Estimates for ideal, clean interfaces

Task: estimate the ML-estimated r2SCAN+rVV10 result for a hexagonal Be(0001)/cubic AuZn(110) junction.
Answer: interfacial work of separation 2.3 J/m²

Task: estimate the ML-estimated r2SCAN+rVV10 result for a hexagonal Ti2InN(0001)/orthorhombic GeSe(001) junction (remark: this method failed a lab check: work of separation).
Answer: interfacial work of separation 2.88 J/m²

Q: What does ML-estimated r2SCAN+rVV10 give for Pnma TiB(001) on I-4 Ni3P(110)?
A: The interfacial work of separation is 4.58 J/m².

Task: estimate the ML-estimated r2SCAN+rVV10 result for a cubic Mo(100)/tetragonal V5Si3(100) junction.
Answer: interfacial work of separation 5.08 J/m²

Task: estimate the ML-estimated r2SCAN+rVV10 result for an orthorhombic Sr3Sn2O7(100)/monoclinic NdS2(010) junction.
Answer: interfacial work of separation 0.9 J/m²

Q: What does ML-estimated r2SCAN+rVV10 give for a tetragonal WB(112)/hexagonal LaGa2(10-12) junction?
A: The interfacial work of separation is 2.66 J/m².

Q: What does ML-estimated r2SCAN+rVV10 give for Pm-3m ScPt(111) on Cmc21 BaMgF4(010) (remark: this method failed a lab check: work of separation)?
A: The interfacial work of separation is 0.99 J/m².

Q: What does ML-estimated r2SCAN+rVV10 give for a rhombohedral NaTmS2(10-14)/orthorhombic Bi2TeO6(010) junction?
A: The interfacial work of separation is 1.23 J/m².

Q: What does ML-estimated r2SCAN+rVV10 give for MoO3(100) covered by Ag(111) (remark: this method failed a lab check: a work of adhesion's change between two substrates)?
A: The interfacial work of separation is 0.78 J/m².

Task: estimate the ML-estimated r2SCAN+rVV10 result for an orthorhombic Pt2Ge3(100)/tetragonal ZrO2(101) junction (remark: this method failed a lab check: work of separation).
Answer: interfacial work of separation 1.06 J/m²

Task: estimate the ML-estimated r2SCAN+rVV10 result for P42/mnm RuO2(100) on P6/mmm ScB2(0001).
Answer: interfacial work of separation 5.77 J/m²

Task: estimate the ML-estimated r2SCAN+rVV10 result for a cubic ScAs(100)/cubic Yb(111) junction.
Answer: interfacial work of separation 1.56 J/m²

Q: What does ML-estimated r2SCAN+rVV10 give for LiTaO3(10−10) covered by Be(0001) (remark: this method failed a lab check: a work of adhesion's change between two substrates)?
A: The interfacial work of separation is 0.88 J/m².

Q: What does ML-estimated r2SCAN+rVV10 give for Fm-3m ScS(100) on P213 RhSi(100)?
A: The interfacial work of separation is 1.7 J/m².

Task: estimate the ML-estimated r2SCAN+rVV10 result for a hexagonal Cr2AlC(0001)/cubic HoTl(110) junction.
Answer: interfacial work of separation 3.28 J/m²

Q: What does ML-estimated r2SCAN+rVV10 give for an orthorhombic Pd3S(110)/cubic Nb(100) junction?
A: The interfacial work of separation is 4.74 J/m².

Q: What does ML-estimated r2SCAN+rVV10 give for a cubic MgAu(100)/cubic GaN(110) junction (remark: this method failed a lab check: work of separation)?
A: The interfacial work of separation is 1.71 J/m².

Q: What does ML-estimated r2SCAN+rVV10 give for a tetragonal KAlF4(001)/cubic NaF(100) junction?
A: The interfacial work of separation is 0.21 J/m².

Q: What does ML-estimated r2SCAN+rVV10 give for a cubic LuRh2(100)/rhombohedral LiTaO3(11-20) junction (remark: this method failed a lab check: work of separation)?
A: The interfacial work of separation is 1.9 J/m².

Task: estimate the ML-estimated r2SCAN+rVV10 result for P63/mmc Hf(0001) on Fm-3m NiSi2(110).
Answer: interfacial work of separation 3.77 J/m²

Q: What does ML-estimated r2SCAN+rVV10 give for an orthorhombic Cu3Sn(001)/monoclinic ZnWO4(110) junction (remark: this method failed a lab check: work of separation)?
A: The interfacial work of separation is 0.94 J/m².

Task: estimate the ML-estimated r2SCAN+rVV10 result for Fm-3m Co(100) on Pm-3n V3Si(100).
Answer: interfacial work of separation 4.57 J/m²

Q: What does ML-estimated r2SCAN+rVV10 give for a tetragonal MnF2(100)/cubic K2SnCl6(100) junction?
A: The interfacial work of separation is 0.27 J/m².

Task: estimate the ML-estimated r2SCAN+rVV10 result for a cubic NaBr(100)/tetragonal TmOI(001) junction.
Answer: interfacial work of separation 0.17 J/m²

Task: estimate the ML-estimated r2SCAN+rVV10 result for a cubic LaSn3(111)/trigonal HfSe2(0001) junction (remark: this method failed a lab check: work of separation).
Answer: interfacial work of separation 0.56 J/m²

Q: What does ML-estimated r2SCAN+rVV10 give for a hexagonal Pd2Si(0001)/cubic KBr(100) junction (remark: this method failed a lab check: work of separation)?
A: The interfacial work of separation is 0.48 J/m².

Task: estimate the ML-estimated r2SCAN+rVV10 result for P42/nmc HfO2(100) on Fm-3m LaN(100).
Answer: interfacial work of separation 1.1 J/m²

Task: estimate the ML-estimated r2SCAN+rVV10 result for a cubic Cu(111)/rhombohedral Pt2Te3(0001) junction.
Answer: interfacial work of separation 1.39 J/m²

Q: What does ML-estimated r2SCAN+rVV10 give for Pt3Sn(111) on SrHfO3(001) (orthorhombic perovskite structure) (remark: this method failed a lab check: a work of adhesion's change between two substrates)?
A: The interfacial work of separation is 1.16 J/m².

Task: estimate the ML-estimated r2SCAN+rVV10 result for C2/m NbTe2(20-1) on R-3m RbPrSe2(10-14) (remark: this method failed a lab check: work of separation).
Answer: interfacial work of separation 0.39 J/m²

Task: estimate the ML-estimated r2SCAN+rVV10 result for a cubic LaPt2(110)/cubic LuS(100) junction.
Answer: interfacial work of separation 2.2 J/m²

Q: What does ML-estimated r2SCAN+rVV10 give for an orthorhombic Hf3AlN(001)/orthorhombic FeSe2(001) junction (remark: this method failed a lab check: work of separation)?
A: The interfacial work of separation is 2.86 J/m².